A fitted model's guesses for known or invented materials

ML-r2SCAN+rVV10 gives the Ce(111)–wurtzite-type ZnO(10−10) interface (remark: this method failed a lab check) a work of separation W_sep of 2.4 J m⁻².
ML-r2SCAN+rVV10 gives the Ir(111)–lithium niobate-type LiNbO3(11−20) interface (remark: this method failed a lab check) a work of separation W_sep of 1.4 J m⁻².